Estimates, from a fitted model

For each compound: ML-estimated atomic volume Ω [Å³]; ML-estimated melting point [kelvins]; ML-estimated formation enthalpy [eV/at.]; ML-estimated isotropic shear modulus [GPa]; ML-estimated bulk modulus [GPa]
CsAlS$_2$O$_8$ (P$\bar{3}$m1) = 14.6, 1100, -2.17, 25.7, 32
Ga$_2$H$_2$O = 13.8, 510, -0.72, 14.7, 21
CaTiSi2O7 = 11.7, 1700, -3.26, 66, 130
Na$_2$Ni$_2$Au$_{12}$O$_{21}$ = 12.7, 1100, -0.47, 40.5, 110
Nb$_2$NiTe$_6$ (Pbcn) = 25, 1300, -0.42, 20.6, 41
Pr$_4$B$_2$S$_5$ (C2/m) = 21, 1800, -1.88, 41.3, 80
La$_9$Ti$_4$Al$_3$C$_2$O$_{11}$ = 16.7, 1900, -2.57, 57, 110
NdH4C6Cs2O7 = 14.0, 840, -1.26, 11.5, 26
CuH$_4$B$_5$BrCoCl = 12.3, 690, -0.35, 14.5, 26
C$_4$H$_6$Te$_4$Tc = 17.3, 580, 0.15, 7.0, 12
NaLaSiP2H4O7 = 11.9, 920, -2.20, 25.3, 48
Mn2Si = 11.9, 1500, -0.33, 96, 150
Rb$_2$HfS$_3$ = 30, 1300, -1.70, 13.2, 26
CaTi2Zn20 = 15.6, 1100, -0.19, 52, 90
MgCrCl$_6$ = 23, 590, -1.46, 12.4, 18
FeSb$_2$O$_6$ (C2/m) = 11.5, 1600, -1.62, 73, 170